Surrogate-model predictions

HfZrO4 (space group Pc), H interstitial next to C at an interstitial site, an ordered alloy; ML-predicted HSE06; binding energy (positive if they attract) (between neutral defects) 2.33 eV
hafnon, HfSiO4, substitutional As on the O sublattice next to Zn in place of one Si atom; estimated HSE06 (remark: shallow levels aren't counted); E(-1/-2) − E_VBM 3.78 eV
α-Al2O3, La_Al-Na_i complex; ML-predicted HSE06; binding energy evaluated at the conduction band's bottom 0.79 eV
ZB GaAs, extra, interstitial carbon atom beside substitutional silicon on the gallium sublattice; estimated HSE06; binding energy (positive if they attract) (Si_Ga(+1) + C_i(-1) → Si_Ga–C_i(0)) 0.87 eV
Ga2O3 (space group C2/m), +2 state of Ag atom at an interstitial site, β-phase; estimated r2SCAN; energy barrier for diffusion (excluding formation) 0.28 eV
4H-SiC (space group P63mc), substitutional Mg on the Si site directly beside Ga substituting for C; surrogate HSE06; association energy for Ga_C(0) + Mg_Si(-1) → Ga_C–Mg_Si(-1) 1.44 eV
monoclinic HfO2, substitutional niobium on the hafnium sublattice next to a selenium atom occupying an oxygen site; ML-estimated HSE06 (remark: shallow levels aren't counted); energy of the 0/-1 transition above the valence band top 4.3 eV
diamond cubic Si (space group Fd-3m), interstitial H next to interstitial Na; ML-estimated HSE06; binding energy (positive if they attract) (between neutral defects) 1.5 eV
ZrSiO4, interstitial Pt atoms in charge state 0, zircon-type; ML-HSE06; migration barrier 0.62 eV
wurtzite AlN (space group P63mc), Ga_Al-N_Al complex; estimated HSE06; binding energy (positive if they attract) (between neutral defects) 0.13 eV
wurtzite ZnO, Mn(i) [+1]; ML-estimated r2SCAN; migration energy 0.81 eV
α-quartz SiO2, Al_Si-Na_Si pair; surrogate HSE06; reaction energy gain for Al_Si(0) + Na_Si(+1) → Al_Si–Na_Si(+1) 1.99 eV
cubic BN, K at an interstitial site as a nearest neighbour of Y at a site normally held by B; ML-HSE06 (remark: shallow levels aren't counted); thermodynamic charge transition level (+1/-1) from the valence band 5.58 eV
bixbyite In2O3, N occupying one O site as a nearest neighbour of one La atom in place of a host In atom; ML-HSE06 (remark: shallow levels aren't counted); transition level for +3/+2 relative to the VBM 1.14 eV
zinc-blende ZnSe, complex of Fe at a Zn site and an extra, interstitial Cl atom; ML-predicted HSE06 (remark: shallow levels aren't counted); thermodynamic charge transition level (+1/0) from the valence band 0.58 eV
rutile SnO2, C on O's site next to Ge on Sn's site; surrogate HSE06; binding energy, neutral complex from neutral partners 0.92 eV